## FeAlO3 (space group R-3c), (01-12) surface plane, from the bulk band edges
ML-HSE06 hybrid DFT results
valence band maximum below the vacuum level: 7.43 eV

## Sr2AlSbO6 (space group P21/c), (010) surface plane, from the bulk band edges
ML-HSE06 hybrid DFT results
valence band maximum below the vacuum level: 7.71 eV

## Ni10Ge3O16 (space group R-3m), (01-15) surface plane, from the bulk band edges
ML-HSE06 hybrid DFT results
valence band maximum below the vacuum level: 6.77 eV

## LiP3H2 (space group P31m), (10-10) surface plane, from the bulk band edges
ML-r2SCAN meta-GGA results
valence band maximum below the vacuum level: 4.80 eV